Estimates for ideal, clean interfaces

Compound & Theory & Remark & Work of separation [J m-2] \\
\hline
Sc(0001)–TaSi$_2$(11−21) (C40 type) interface & surrogate r2SCAN+rVV10 & this method has passed no lab check, and failed one on pairs that react & 3.9 \\
Fe$_3$Al$_2$Si$_4$(010) on top of VTc(110) & surrogate r2SCAN+rVV10 & - & 3.8 \\
NiS(02-21) on top of rhombohedral BaTiO$_3$(11-20) & surrogate r2SCAN+rVV10 & this method failed a lab check: work of separation & 0.9 \\
R-3c InF3(10-14) on P42/mnm MgF2(110) & surrogate r2SCAN+rVV10 & - & 1.1 \\